Throughout this document, values are a machine-learned model's estimates of what the named functional would produce, not calculations or measurements. Some random noise has been added.

What does ML-HSE06 give for the pair binding energy (neutral charge states, negative if unbound) of one S atom in an interstitial position with one Sn atom in place of a host Zn atom as its nearest neighbour in ZnTe? 1.7 eV.
In the ML-HSE06 description of orthorhombic Si2N2O with one Cu atom in an interstitial position sitting right next to the N interstitial, the binding energy (energy released when two neutral defects form a neutral pair) is 3.1 eV.
The ML-HSE06 number for the neutral binding energy (referenced to the two isolated neutral defects, positive if pairing is favoured) of ZnSe (F-43m) with a vacancy on the Se sublattice sitting right next to the Al_Zn substitutional defect is 0.5 eV.
In the ML-HSE06 description of one Au atom in an interstitial position taken up by a single W vacancy in bulk 2H-WSe2 (remark: all defects neutral), the defect-pair binding energy is 2.4 eV.
Turning to the Ti-on-C substitution as a nearest neighbour of one Ag atom in an interstitial position in C (Fd-3m), the ML-HSE06 pair binding energy (neutral charge states, negative if unbound) amounts to about 2.34 eV.
ML-HSE06 predicts the pair stabilization energy (energy saved by combining two neutral defects into a neutral complex) for F at a site normally held by C in the first coordination shell of one Sc atom in place of a host Si atom in 4H-SiC to be 3.8 eV.
If ML-HSE06 is used for the Au_i defect in the first coordination shell of Mg occupying one W site in bulk 2H-WS2, the resulting binding energy (cost of moving the two defects far apart, all species neutral) is about 1.21 eV.
Property: pair binding energy; system: interstitial Ni paired with a vacant B site at nearest-neighbour distance in zinc-blende BAs (remark: all defects neutral); ML-HSE06 value: 3.8 eV.
The table lists the ML-HSE06 neutral-state binding energy for one Au atom in place of a host Ce atom and one Ru atom in an interstitial position in adjacent positions in the fluorite CeO2 lattice as 4.29 eV.
For the Sb_Sr substitutional defect in the first coordination shell of one Ti atom in an interstitial position in tetragonal SrTiO3, the binding energy (separated minus paired, all defects neutral) at the ML-HSE06 level of theory is 1.9 eV.
The pair binding strength (energy by which the neutral pair lies below its separate neutral constituents) that ML-HSE06 assigns to the 1NN complex of one Zr atom in an interstitial position with an extra F atom between lattice sites in rutile GeO2 is 5.0 eV.
This section concerns monolayer WS2 in which the S monovacancy has captured a single Zr adatom, whose pair dissociation energy (energy needed to split the neutral pair into isolated neutral defects) in ML-HSE06 is 3.5 eV.
In ML-HSE06, the pair stabilization energy (energy saved by combining two neutral defects into a neutral complex) associated with substitutional N on the Se site next to Sb substituting for Se in monolayer WSe2 is 1.1 eV.
The ML-HSE06 prediction for the binding energy (drop in energy from two distant neutral defects to one neutral pair) of Cu on the Si sublattice in the first coordination shell of the W-on-Si substitution in SiC (F-43m) is 1.2 eV.
